Source of all values: a machine-learned model estimating the named method's output, not calculations or measurements. Some random noise has been added.

The ML-r2SCAN+rVV10 film-substrate work of separation (including relaxation, with the impurity remaining on the surface where it is more stable) for YOF(0001) (rhombohedral oxyfluoride structure) coated with Ta(110), with Ti at a coverage of 0.62 ML at the boundary (remark: this method failed a lab check: a work of adhesion's change between two substrates) is 1.2 J/m2.
Result for the Mn_i defect with Hf at an interstitial site as its nearest neighbour in germanium (remark: all defects neutral), ML-HSE06 level, pairwise binding energy: about 1.84 eV.
Entry for the Au(001)-on-MoB2(10-14) (rhombohedral MoB2 structure) interface carrying Cl at an areal density of 4.3 nm^-2 (remark: not checked against measurements): ML-r2SCAN work of separation after relaxation = about 0.42 J/m².
We report the ML-HSE06 binding energy (neutral pair relative to its separate neutral parts, positive if bound) for Ge (Fd-3m) with an interstitial Cu atom sitting right next to substitutional Mn as 1.72 eV.
In this work, the interfacial work of separation (both surfaces relaxed, impurity retained by the one that binds it more strongly) for the interface between Sn(100) and C54-type TiSi2(010) containing 5.7e14 F atoms per square centimetre (remark: not checked against measurements) at the ML-r2SCAN level is 0.30 J/m2.
For the interfacial dopant segregation energy for S occupying one Si site at the interface that Si(110) forms with Hf5Ge3 (Mn5Si3 type) (remark: an idealized interface), the ML-r2SCAN value is about -2.9 eV.
Q: What is the ML-HSE06 pair binding energy (neutral charge states, negative if unbound) for a complex of Sb on the Mo sublattice and Ba occupying one Te site at nearest-neighbour separation in monolayer MoTe2? A: 1.7 eV.
For Hf at an interstitial site next to an interstitial Ta atom in hexagonal La2O3, the ML-HSE06 neutral-pair binding energy is about 1.14 eV.
